an ML model of the study of adsorption in HSE06 (starting from r2SCAN's structures) gives a (0001) slab of rhombohedral Ce-Pd-Zn compound Ce2Pd3Zn (R-3m) an adsorption energy E_ads of N at the HSE06 level of -1.43 eV. ML-RPBE gives a (112) slab of tetragonal Fe6Ge2N (P4/mmm) a H adsorption energy (RPBE) of -0.64 eV. ML-r²SCAN gives a (210) slab of orthorhombic Tm-Rh-Ga compound TmRhGa (Pnma) a r²SCAN adsorption energy of H of -0.62 eV. ML-RPBE gives the (001) surface of Ir4InB4 (P42/n) a RPBE adsorption energy of CO of -1.33 eV.